# Surrogate-model predictions for known or invented materials (not calculations)

crystal; symmetry; method; m*_DOS (electrons) [m_0]
NaBeP; P4/nmm; ML-r²SCAN+rVV10; 1.14
Li3AgI4O8F8; C2; ML-DFT (r2SCAN); 3.9